Machine-learning estimates, not calculations

PdCoO2 (0001) on TiSi2 (010) [Fddd] by ML-estimated r²SCAN+rVV10 -> W_sep 5.21 J/m²
YB4 (100) on NbGa3 (101) by ML-estimated r²SCAN+rVV10 -> W_sep 2.41 J/m²
Pnma Ir2Si(001) on Pnma NiGe(001) by ML-estimated r²SCAN+rVV10 -> W_sep 3.32 J/m²
Sr(111) on InTaO4(010) (wolframite structure) by ML-estimated r²SCAN+rVV10 (remark: this method failed a lab check: a work of adhesion's change between two substrates) -> W_sep 2.37 J/m²
SrNbO3 (100) on ZnO (11-20) by ML-estimated r²SCAN+rVV10 (remark: this method failed a lab check: work of separation) -> W_sep 2 J/m²
I41/amd Mo2N(001) on R-3m Ba3Nb2O8(0001) by ML-estimated r²SCAN+rVV10 (remark: this method failed a lab check: work of separation) -> W_sep 0.65 J/m²
SrPd2 (111) on SmRh (111) by ML-estimated r²SCAN+rVV10 -> W_sep 2.59 J/m²
CoGe (001) on MgTi2O5 (023) by ML-estimated r²SCAN+rVV10 (remark: this method failed a lab check: work of separation) -> W_sep 1.48 J/m²
Pmn21 TaIrTe4(001) on Pm-3n Nb3Te(111) by ML-estimated r²SCAN+rVV10 -> W_sep 1.67 J/m²
Ni(111) on LaScO3(100) (orthorhombic perovskite structure) by ML-estimated r²SCAN+rVV10 (remark: this method failed a lab check: a work of adhesion's change between two substrates) -> W_sep 1.57 J/m²
FeP2 (010) on KAgO (101) by ML-estimated r²SCAN+rVV10 -> W_sep 1.2 J/m²
AgMg (110)–delafossite-structured PtCoO2 (01−12) interface by ML-estimated r²SCAN+rVV10 (remark: this method has passed no lab check, and failed one on pairs that react) -> W_sep 2.2 J/m²
Cmcm AgCuS(010) on Fm-3m Rb2S(110) by ML-estimated r²SCAN+rVV10 -> W_sep 0.55 J/m²
Pt (111)–Al2O3 (100) (β-gallia type) interface by ML-estimated r²SCAN+rVV10 (remark: this method failed a lab check: a work of adhesion's change between two substrates) -> W_sep 0.67 J/m²
Zr (10-10) on Hf3Al3C5 (0001) by ML-estimated r²SCAN+rVV10 -> W_sep 3.5 J/m²
NiSi (001) on Y6WO12 (01-12) by ML-estimated r²SCAN+rVV10 (remark: this method failed a lab check: work of separation) -> W_sep 1.98 J/m²
TaSi2 (0001) on Cr2AlC (0001) by ML-estimated r²SCAN+rVV10 -> W_sep 5.65 J/m²
Fd-3m HfMo2(110) on Fm-3m ScAs(100) by ML-estimated r²SCAN+rVV10 -> W_sep 2.57 J/m²
P4/mcc NbTe4(100) on I4/mcm V5Si3(100) by ML-estimated r²SCAN+rVV10 -> W_sep 2.71 J/m²
Y6WO12 (11-20) on ScCl3 (0001) by ML-estimated r²SCAN+rVV10 -> W_sep 0.33 J/m²
polar orthorhombic ZrO2 (210) on CaCO3 (10-11) by ML-estimated r²SCAN+rVV10 -> W_sep 1.57 J/m²
MnIr (112) on SrCN2 (01-12) by ML-estimated r²SCAN+rVV10 (remark: this method failed a lab check: work of separation) -> W_sep 1.55 J/m²
Y2C (0001) on WTe2 (001) by ML-estimated r²SCAN+rVV10 -> W_sep 2.05 J/m²
NiAl(110) on MgGa2O4(001) (spinel structure) by ML-estimated r²SCAN+rVV10 (remark: this method failed a lab check: a work of adhesion's change between two substrates) -> W_sep 0.82 J/m²
CuPd (110)–C (001) (diamond type) interface by ML-estimated r²SCAN+rVV10 (remark: this method failed its lab check) -> W_sep 3.25 J/m²
I4/mcm Ta2Ni(101) on Pm-3m ScPt3(100) by ML-estimated r²SCAN+rVV10 -> W_sep 5.08 J/m²
TiAl (101)–rock salt-structured TiC (001) interface by ML-estimated r²SCAN+rVV10 (remark: this method has passed no lab check, and failed one on pairs that react) -> W_sep 2.89 J/m²
P213 CoSi(100) on Fm-3m YSb(100) by ML-estimated r²SCAN+rVV10 -> W_sep 2.26 J/m²
Ti3Al (10-10) on LuPO4 (100) by ML-estimated r²SCAN+rVV10 (remark: this method failed a lab check: work of separation) -> W_sep 1.29 J/m²
Fm-3m ZrN(100) on F-43m GaN(110) by ML-estimated r²SCAN+rVV10 (remark: this method failed a lab check: work of separation) -> W_sep 1.63 J/m²
LaRhO3 (110) on InF3 (01-12) by ML-estimated r²SCAN+rVV10 -> W_sep 1.3 J/m²
P3121 Te(10-10) on P212121 BaSiO3(001) by ML-estimated r²SCAN+rVV10 -> W_sep 0.29 J/m²